Approximate values from a learned model for possibly hypothetical materials (not calculations):

With ML-DFT-HSE06, we obtain for the (221) CaSiF6 surface in Fm-3m (from the bulk band edges) a valence band maximum below the vacuum level of 11.03 eV.
Calculations on the junction between BiScO3 and PbHf0.5Ge0.5O3 on a (001) PbHfO3 substrate with an ML model of a dielectric-dependent hybrid with spin–orbit coupling (remark: this method failed a lab check) yield a valence band offset (first layer relative to the second layer) of -0.09 eV.
Calculations on the junction between In0.1875Al0.8125As0.1875Sb0.8125 and InAs on a (001) InAs substrate with ML-HSE06 with spin–orbit coupling (remark: this method failed a lab check) yield a conduction band offset (second layer relative to the first layer) of -1.37 eV.
With ML-DFT-r2SCAN, we obtain for a dilute Ga solute in Au in Fm-3m an enthalpy of solution from the pure element of -0.22 eV.